Estimates, from a fitted model

For each compound: ML-estimated thermal conductivity λ [W/(cm K)]; ML-estimated volume per atom [Å³]
Ba0.45Sr0.55F2 | 0.0352 17.80
B1.43Mo5P1.57 | 0.194 12.84
LuGaO3 | 0.099 11.96
Zn4SrSe5 | 0.0127 24.0
trigonal Hf2EuSb2 (space group P-3m1, no. 164) | 0.069 25.6
Si0.94Hf3Se3 | 0.0482 20.7
CeSiNi | 0.0439 19.26
W3In2MgO13 | 0.0316 12.30
RbIn2AgS4 | 0.0094 26.6
Bi3Te4Pd3Cl6O12 | 0.0113 18.72
Mo0.22Nb0.78S2 | 0.065 18.83
NbNiSn | 0.067 17.20
Bi2CrZr4 | 0.0263 22.3
Sn2Co3Te6 | 0.0153 24.4
Bi2Zn2La | 0.0200 27.7
CoHfAs | 0.063 14.93
VNaK4Te5 | 0.0062 38.0
Sc5Lu3O12 | 0.062 12.25
CsRb3Te2 | 0.0102 50.2
ErNa3Br6 | 0.0075 30.3
orthorhombic As2FeCd (space group Pnma, no. 62) | 0.0229 18.54
Ba2CaMg9Sb8 | 0.0191 29.5
CoTbAs2 | 0.096 18.11